Estimates for ideal, clean interfaces

Pb(001) on WSi2(101) (molybdenum disilicide structure) / ML-estimated r2SCAN+rVV10 (remark: this method has passed no lab check, and failed one on pairs that react) / ideal work of separation: 1.4 J/m²
hexagonal MgB2(10-10) on an orthorhombic W2C(101) substrate / ML-estimated r2SCAN+rVV10 / ideal work of separation: 5.8 J/m²
monoclinic V2O5(001) on a rhombohedral RbHoSe2(0001) substrate / ML-estimated r2SCAN+rVV10 / ideal work of separation: 0.57 J/m²
rhombohedral Ni3S2(10-11) on a rhombohedral AgInO2(01-12) substrate / ML-estimated r2SCAN+rVV10 (remark: this method failed a lab check: work of separation) / ideal work of separation: 0.95 J/m²